However they are worded, all statements below give machine-learned estimates of the named method's results, not calculations or measurements. Some random noise has been added.

Density functional theory with estimated HSE puts the association energy (neutral pair from neutral constituents, isolated defects minus complex) for the aluminum-beryllium pair (Al_i–Be_Ge) in zinc-blende Si0.5Ge0.5 (atomically ordered alloy) at 2.7 eV.
In the estimated HSE description of interstitial Ru next to interstitial Ta in diamond-cubic Ge (Fd-3m), the binding energy Eb for neutral pair from neutral constituents (positive means attraction) is 1.66 eV.
According to estimated HSE, the capture energy (drop in energy on adding one neutral interstitial to the neutral cluster) for the complex formed when a single Na interstitial joins a single Be3V defect in germanium (Ge) equals 2.7 eV.
According to estimated HSE, the full dissociation energy (cost of separating the cluster into a vacancy and individual dopants, all neutral) for the Si2Se2V cluster in Ge equals about 4.23 eV.
The table lists the estimated HSE interstitial trapping energy for an extra Mo atom between lattice sites added to the C2V complex in Si (remark: all defects neutral) as 3.4 eV.
Going by estimated HSE, the binding energy Eb (> 0 is attractive) for neutral defects for substitutional phosphorus paired with iron at an interstitial site in Si should be 1.1 eV.
Using estimated HSE, we find that the full dissociation energy (cost of separating the cluster into a vacancy and individual dopants, all neutral) for a vacancy decorated with one Se and one S on adjacent substitutional sites in Ge is 4.4 eV.
For the complex formed when an extra O atom between lattice sites joins a monovacancy with one Sb substituted in its first shell in germanium, the estimated HSE neutral-interstitial binding energy is about 2.0 eV.
Within estimated HSE, the complex binding energy (> 0 is attractive) for neutral defects for Cd on Si's site next to interstitial Al in diamond cubic Si (Fd-3m) comes to 2.4 eV.
The estimated HSE data give the E_bind for neutral pair from neutral constituents (energy cost of separating the pair) for Li_Ge-W_i in diamond-cubic Ge (Fd-3m) as 2.3 eV.
Note that the estimated HSE complex binding energy (isolated defects minus complex) for neutral pair from neutral constituents for the Ru_i–Al_Ge center in α-germanium is 1.5 eV.
In estimated HSE, the neutral-interstitial binding energy associated with an interstitial Cu atom held at the vacancy-dopant cluster P4V in Ge is about 3.6 eV.
The estimated HSE value of the pairing energy (positive if bound) for neutral defects for a defect pair of zirconium in an interstitial position and germanium-site copper in zinc-blende SiGe (F$\bar{4}$3m, atomically ordered alloy) is 2.3 eV.
According to estimated HSE, the binding energy of the complex (neutral defects, positive means attraction) for the (Y_{Ge}–W_{i}) defect complex in zinc-blende SiGe (F-43m, an ordered alloy) equals about 2.2 eV.
The short answer is that the estimated HSE pairing energy (neutral defects, positive means attraction) for Bi substituting for Ge next to Se substituting for Ge in zinc blende SiGe (F-43m, an ordered alloy) is 0.2 eV.
